| Formula | Space group | System | Theory | Remark | Result |
|---|---|---|---|---|---|
| Ce4In2O | R3m, No. 160 | - | ML-r2SCAN | - | plasma frequency 1.07 eV |
| amorphous Hf45Mg34Si21 oxide | - | - | ML-r2SCAN+rVV10 | a learned potential made the glass | E-modulus 126 GPa |
| K2Ni(CO3)2·4H2O | P2_1/c, No. 14 | evaluated at temperature T = 300 K | ML-r2SCAN+U+rVV10 | - | isotopically pure κph 1.18 W/m-K |
| Fddd InOF(100)/F-43m BeSe(100) interface, lattice match 2 | - | - | ML-r2SCAN+rVV10 with HSE06 band edges | - | barrier height for holes going from InOF to BeSe -2.74 eV |
| ZnSe0.9375Te0.0625/AlAs on GaAs(110) | - | - | ML-HSE06 + spin-orbit coupling | this method failed a lab check | barrier height for electrons going from ZnSe0.9375Te0.0625 to AlAs 0.15 eV |
| MgZrTeO6 | P-31c | - | ML-r2SCAN | - | CBM effective mass 0.74 m₀ |
| P6_3/mmc WSe2(0001)/Pca2_1 HfO2(100) interface | - | - | ML-r2SCAN+rVV10 with HSE06 band edges | - | barrier height for holes going from WSe2 to HfO2 3.32 eV |
| La2Sn2O7 pyrochlore | - | - | ML-r2SCAN | - | hole effective mass mh* 2.09 m₀ |
| Ag2HgSiSe2S2 | P-1, No. 2 | - | ML-r2SCAN | - | direction-averaged phonon thermal conductivity of the isotopically pure crystal at 300 K from the Boltzmann transport equation with r2SCAN 0.294 W/m-K |
| Pt14CuSi | I-4, No. 82 | - | ML-r2SCAN | - | plasma frequency 4.00 eV |
| Ba3UZr2O9 | P-3m1, No. 164 | evaluated at temperature T = 300 K | ML-r2SCAN+U | - | isotopically pure κph 4.0 W/m-K |
| Cs3TaSe2S2 | Pnma, No. 62 | temperature: 300 | ML-r2SCAN+rVV10 | - | direction-averaged phonon thermal conductivity of the isotopically pure crystal at 300 K from the Boltzmann transport equation with r2SCAN 0.278 W/m-K |
| KPtF6 | P-1, No. 2 | - | ML-HSE06 | - | estimated E_gap 1.61 eV |
| LuWO4Br | P4/nmm, No. 129 | - | ML-r2SCAN | - | hole effective mass mh* 1.38 m₀ |
| ordered GaSb0.125As0.875 | F-43m, No. 216 | interstitial gallium diffusion, ion charge: 3, path: the easiest | ML-HSE06 on a learned potential's paths | - | migration energy 0.78 eV |
| WSbO5 | Pc, No. 7 | - | ML-r2SCAN+rVV10 | - | hole effective mass mh* 3.9 m₀ |
| Ba3ZnCd4S8 | Pna2_1, No. 33 | sulfur monovacancy, optimal growth conditions for forming the defect | ML-r2SCAN+rVV10 with HSE06 band edges | further charges may be stable | formation energy with the Fermi level at midgap 1.16 eV |
| Zr7Ti3C3N4 | Cm, No. 8 | - | ML-r2SCAN | - | B0 197 GPa |
| Al0.8125Ga0.1875P0.8125Sb0.1875/Al0.625Ga0.375As0.8125Sb0.1875 on In0.25Al0.75As(001) | - | - | ML-HSE06 + spin-orbit coupling | this method failed a lab check | barrier height for electrons going from Al0.8125Ga0.1875P0.8125Sb0.1875 to Al0.625Ga0.375As0.8125Sb0.1875 0.52 eV |
| ScRbSe3 | Cmc2_1, No. 36 | - | ML-r2SCAN and r2SCAN+rVV10 | - | static dielectric constant ε0 11.4 |
| Cd2SeTe(001) covered by HfIr3 | - | - | ML-r2SCAN | - | interfacial energy 0.91 J m-2 |
| CdS(0001) covered by Pt | - | - | ML-r2SCAN | - | interfacial energy 0.81 J m-2 |
| I4/mmm PbF4(001)/P6_3/mmc LaSeF(10-10) interface | - | - | ML-r2SCAN+rVV10 with HSE06 band edges | - | barrier height for holes going from PbF4 to LaSeF -3.76 eV |
| Co2Si2Pt7 | P-1, No. 2 | - | ML-r2SCAN | - | plasma frequency 3.32 eV |
| BaLa16Ni2Sb8 | C2/c, No. 15 | - | ML-r2SCAN+rVV10 | - | estimated E_gap 0.00 eV |
| TaGa2Ge2 | P4mm, No. 99 | (101) slab | an ML model of the study of adsorption in HSE06+D4 (starting from r2SCAN's structures) | - | CO adsorption energy (HSE06+D4) -1.59 eV |
| Na2PdPtO4 | Amm2, No. 38 | - | ML-r2SCAN | - | hole effective mass mh* 2.36 m₀ |
| GaN(000-1) covered by Lu3Si5 | - | - | ML-r2SCAN with HSE06 band edges | this method failed a lab check | n-SBH -0.03 eV |
| Sc2FeAlN | P2_1/c, No. 14 | - | ML-r2SCAN | - | shear modulus G 73 GPa |
| Zn3Cr4FeSn8 | P-6m2 | - | ML-r2SCAN | - | estimated E_gap 0.00 eV |
| amorphous Al43Si31Y26 oxide | - | - | ML-r2SCAN | a learned potential made the glass | estimated electronic band gap taking tail states into account 4.50 eV |
| Ba4Ra4HfTi7O24 | I4/mmm, No. 139 | - | ML-r2SCAN | - | B0 152 GPa |